Estimates only: a machine-learned model predicted what each named method would give, and no value below is a calculation or measurement. Some random noise has been added.

With the estimated HSE functional, the association energy for neutral defects (positive if bound) for the fluorine–bromine complex (F_P–Br_P) in gallium monophosphide works out to 1.5 eV.
Method: estimated HSE; property: attachment energy (one extra neutral interstitial joining a neutral cluster, positive if bound); structure: B at an interstitial site trapped by a vacancy decorated with one Bi on adjacent substitutional sites in diamond cubic Si (Fd-3m); value: 6.3 eV.
With exchange and correlation described by estimated r²SCAN, the best-site segregation energy for an extra Ni atom between lattice sites at the boundary between Si (001) and a film of Sc0.9Al0.1O1.5 (remark: an idealized interface; a learned potential made the glass) is about -0.2 eV.
For a system consisting of interstitial B added to a complex of one vacancy and two Sb on adjoining lattice sites in diamond cubic silicon (Fd-3m, cubic), the estimated HSE attachment energy (one extra neutral interstitial joining a neutral cluster, positive if bound) is 6.44 eV.
For the Pb (111)/RuB2 (110) stack with a sheet density of 3.6e14 C atoms per cm² between the layers (remark: this method has passed no lab check, and failed one on pairs that react), estimated r2SCAN+rVV10 gives the work of separation after relaxation as 1.6 J/m^2.
Density functional theory with estimated r²SCAN puts the interfacial segregation energy (energy at the preferred interface site, taking the semiconductor interior as zero) for substitutional N on the Si site at the TiRu/Si (001) interface (remark: an idealized interface) at about -2.4 eV.
